# Surrogate-model predictions

crystal & symmetry & case & theory & result \\
\hline
N$_{14}$H$_{8}$O$_{4}$ & P2$_{1}$/c, no. 14 & - & ML-DFT-r2SCAN & band gap E$_{g}$ neglecting spin-orbit coupling (r2SCAN) 3.38 eV \\
P6$_{3}$/mmc MoTe$_{2}$(0001) covered by Cmcm ZrSi(010) & - & - & ML-r2SCAN+rVV10 & interface dipole Δ 0.08 eV \\
Ag$_{2}$PbMnCl$_{6}$ & R3, no. 146 & - & ML-r2SCAN+U+rVV10 shifted to the HSE06 gap & refractive index along the c axis at 589 nm 2.02 \\
CsNb$_{3}$O$_{6}$(SeO$_{3}$)$_{2}$ & P1, no. 1 & - & ML-DFT-r2SCAN & total integrated IR intensity 27975 km/mol \\
ordered K$_{0.25}$Na$_{0.75}$H & I4/mmm, no. 139 & - & ML-r2SCAN + spin-orbit coupling & spin splitting of the conduction band 0.0 meV \\
Al$_{2}$Se$_{2}$O & Pmn2$_{1}$, no. 31 & at 300 K & ML-r2SCAN+rVV10 & lattice heat conductivity 8.2 W/m-K \\
TlCoCe$_{4}$O$_{8}$ & F$\bar{4}$3m, no. 216 & - & ML-r2SCAN+U & mean sound speed 2.49 km s⁻¹ \\
Be$_{3}$Cu$_{3}$Al$_{2}$ & Pmmm, no. 47 & - & ML-DFT-r2SCAN & ΔE$_{f}$ with SOC -0.10 eV/atom \\
Mg$_{3}$AgPoCl$_{2}$F$_{5}$ & Cc, no. 9 & - & ML-r2SCAN shifted to the HSE06 gap + spin-orbit coupling & predicted energy difference ΔE (absorption onset minus band gap) 0.355 eV \\
SrGa$_{2}$SeS$_{3}$ & Fddd, no. 70 & at 300 K & ML-r2SCAN+rVV10 & specific-heat-weighted anharmonic phonon linewidth in percent of frequency 1.65 \\
Ag$_{2}$Sc$_{2}$SnS$_{6}$ & P$\bar{3}$1m, no. 162 & - & ML-DFT-r2SCAN & vibrational Helmholtz free energy at 298 K -20 meV atom⁻¹ \\
K$_{2}$MgBr$_{4}$ & P$\bar{3}$, no. 147 & - & ML-r2SCAN+rVV10 shifted to the HSE06 gap & birefringence Δn at 589 nm 0.0087 \\
NbVNiAs & Cmcm, no. 63 & - & ML-r2SCAN+rVV10 & energetic preference for ferromagnetism over the lowest-lying alternative ordering -8 meV per magnetic atom \\
YAg5Al2 & Immm & - & ML-DFT-r2SCAN & total solar absorptance of an opaque surface 28.7 % \\
MgZnTePd$_{11}$ & P4/mmm, no. 123 & - & ML-DFT-r2SCAN & ε″ (interband, 3 eV) 12.0 \\
Ta$_{5}$Nb$_{5}$AlIn$_{8}$Sb & P4/mmm, no. 123 & - & ML-DFT-r2SCAN & C$_{33}$ 173 GPa \\
Pt2AlGe & I4/mmm & - & ML-DFT-r2SCAN & ε″ (interband, 0.75 eV) 17.7 \\
KPbF$_{5}$ & C2/c, no. 15 & - & ML-r2SCAN shifted to the HSE06 gap & photovoltaic efficiency limit of a 0.5 μm film from direct optical transitions 0.0 % \\
potassium trichlorocadmate & Pnma, no. 62 & - & ML-r2SCAN+rVV10 and r2SCAN & frequency of the strongest IR mode 158 1/cm \\
Ag$_{2}$Ni$_{9}$Au & P4/mmm, no. 123 & - & ML-DFT-r2SCAN & predicted E$_{gap}$ with SO coupling 0.00 eV \\
PuHf$_{3}$CdO$_{9}$ & Pnma, no. 62 & - & ML-r2SCAN+U & predicted lowest direct bandgap 1.89 eV \\
WCrSi$_{4}$ & P6$_{4}$22, no. 181 & - & ML-DFT-r2SCAN & m$_{h}$* (ab plane) 0.74 mₑ \\
RbMnHP$_{3}$O$_{10}$ & C2, no. 5 & - & ML-r2SCAN+U & fractional change in magnetic moment per fractional change in volume 0.08 \\
Fm$\bar{3}$m Co$_{2}$MnSi(110) covered by I4/mcm W$_{2}$B(001) & - & - & ML-r2SCAN+rVV10 & contact potential difference Φ(W$_{2}$B) − Φ(Co$_{2}$MnSi) 0.37 eV \\